Surrogate-model predictions

Fm-3m Ir2P(110) on Cmc21 Bi2GeO5(100) | estimated r2SCAN+rVV10 (remark: this method failed a lab check: work of separation) | ideal work of separation (W_sep): 1.55 J/m^2
YPt2(110) (Fd-3m)/InF3(10-11) (R-3c) interface | estimated r2SCAN+rVV10 (remark: this method failed a lab check: work of separation) | ideal work of separation (W_sep): 2.67 J/m^2
Au(110) (Fm-3m)/TiGa3(101) (I4/mmm) interface | estimated r2SCAN+rVV10 | ideal work of separation (W_sep): 2.8 J/m^2
P63/mmc Ti2GaC(10-10) on Fm-3m PaN(111) | estimated r2SCAN+rVV10 | ideal work of separation (W_sep): 2.53 J/m^2
Pm-3m YPt3(110) on P-6m2 WC(10-10) | estimated r2SCAN+rVV10 | ideal work of separation (W_sep): 4.23 J/m^2
Ti3AlN(110) (Pm-3m)/SiO2(01-11) (P3221) interface | estimated r2SCAN+rVV10 (remark: this method failed a lab check: work of separation) | ideal work of separation (W_sep): 2.78 J/m^2
Sc5Si3(10-10) (P63/mcm)/ZrN(100) (Fm-3m) interface | estimated r2SCAN+rVV10 | ideal work of separation (W_sep): 2.33 J/m^2
W5Si3(110) (I4/mcm)/Ir3Si(101) (I4/mcm) interface | estimated r2SCAN+rVV10 | ideal work of separation (W_sep): 4.99 J/m^2